Values estimated by a neural network for real and hypothetical materials (not first-principles results)

When Sc6AlSi2 (space group Immm) is calculated with ML-r2SCAN meta-GGA, the shear modulus G is 53 GPa.
We ran ML-r2SCAN meta-GGA on Au2 Mg1 O3 (space group P6322) and found that its shear modulus G is 44.5 GPa.